Surrogate-model predictions

## I4/mcm Fe2B(001) on I4/mmm HfH2(112)
ML-r2SCAN+rVV10 results
work per unit area to separate the interface into two free surfaces: 3.1 J/m²

## NaCl(110) (rock salt structure)/Al(111) interface
ML-r2SCAN+rVV10 results
remark: this method failed a lab check: a work of adhesion's change between two substrates
reversible work per unit area to separate the interface into two free surfaces: 0.35 J/m²

## Nb<sub>3</sub>Ge(110) (Pm-3n)/WO<sub>3</sub>(001) (P4/nmm)
ML-r2SCAN+rVV10 results
remark: this method failed a lab check: work of separation
work per unit area to separate the interface into two free surfaces: 2.54 J/m²

## Fm-3m Li3Sb(111) on F-43m CdTe(111)B
ML-r2SCAN+rVV10 results
work per unit area to separate the interface into two free surfaces: 0.99 J/m²

## I41/amd Sn(110) on Cmcm BaPd(010)
ML-r2SCAN+rVV10 results
work per unit area to separate the interface into two free surfaces: 1.14 J/m²

## AgInS<sub>2</sub>(110) (I-42d)/DyCl<sub>3</sub>(010) (Cmcm)
ML-r2SCAN+rVV10 results
work per unit area to separate the interface into two free surfaces: 0.22 J/m²

## Pm-3m NbIr3(100) on I4/mmm Ba2PbO4(001)
ML-r2SCAN+rVV10 results
remark: this method failed a lab check: work of separation
work per unit area to separate the interface into two free surfaces: 2.28 J/m²

## P63/mmc Mo2GaC(10-12) on P6/mmm TaB2(10-11)
ML-r2SCAN+rVV10 results
work per unit area to separate the interface into two free surfaces: 2.71 J/m²

## Rh<sub>2</sub>P(111) (Fm-3m)/Pt<sub>2</sub>Si<sub>3</sub>(0001) (P6<sub>3</sub>/mmc)
ML-r2SCAN+rVV10 results
work per unit area to separate the interface into two free surfaces: 3.57 J/m²

## P21/m Ir4Si5(001) on F-43m ZnSe(100)
ML-r2SCAN+rVV10 results
remark: this method failed a lab check: work of separation
work per unit area to separate the interface into two free surfaces: 1.4 J/m²

## HfO<sub>2</sub>(−111) (baddeleyite structure)/Ba(110) interface
ML-r2SCAN+rVV10 results
remark: this method failed a lab check: a work of adhesion's change between two substrates
reversible work per unit area to separate the interface into two free surfaces: 0.94 J/m²

## Im-3m W(110) on Pmmn TaNi3(010)
ML-r2SCAN+rVV10 results
work per unit area to separate the interface into two free surfaces: 5.32 J/m²